Compound & Theory & Remark & Conduction-band offset (insulator minus the semiconductor) [eV] \\
\hline
a-Ta0.6Be0.4O1.63N0.18 deposited on Ge & ML-r2SCAN with hybrid band edges & a learned potential made the glass; this method failed a lab check & 1.72 \\